ML estimates for possibly hypothetical materials:

Calculations on the (100) surface plane of cubic HfRuRhGa (No. 216) with ML-r2SCAN yield a WF of 3.63 eV.